Crystal	Symmetry	System	Functional	Remark	Result
BAs (001)–Nb interface	-	-	ML-r2SCAN	-	interfacial energy per unit area (γ$_{int}$) 0.44 J/m²
ML WSe$_{2}$ in contact with Mo (110)	-	-	ML-r²SCAN+rVV10	-	unrelaxed separation energy per unit area 1.32 J/m²
ML phosphorene in contact with Cu (110)	-	-	ML-r²SCAN+rVV10 with HSE06 band edges	this method failed a lab check	electron injection barrier 0.44 eV
samarium cobalt carbide SmCoC$_{2}$	Cc, #9	-	ML-r2SCAN	-	G-modulus 97 GPa
Ca3Nb2As4	P21/m	-	ML-r2SCAN	-	predicted band gap E$_{g}$ 0.00 eV
Mo$_{3}$TaC$_{2}$As$_{2}$	P3m1, #156	-	ML-r2SCAN	-	predicted band gap E$_{g}$ 0.00 eV
Sr$_{6}$CaHf(BO$_{3}$)$_{6}$	R-3, #148	V$_\text{B}$	ML-r²SCAN with HSE06 band edges	further charges may be stable	transition level ε(+/0) measured from the VBM 1.72 eV
Si$_{0.79}$Ge$_{0.14}$Al$_{0.07}$O$_{0.553}$N$_{0.941}$ glass	-	-	ML-r²SCAN+rVV10	a learned potential made the glass	E$_{form}$ -1.56 eV atom⁻¹
Nd6Zn3GeSe14	P3	-	ML-r2SCAN	-	bulk elastic modulus 55 GPa
C22H36CdCr6O10Se4	P-1	-	ML-r²SCAN+rVV10	-	hole mass 26.8 m_0
ZnPdF$_{6}$ (0001)/YB$_{2}$ (10-11)	-	-	ML-r²SCAN+rVV10	this method failed a lab check	separation work 5.33 J/m²
strontium platinum fluoride SrPtF$_{4}$	Pmm2, #25	-	ML-r²SCAN+rVV10	-	electron effective mass m* 1.90 m_0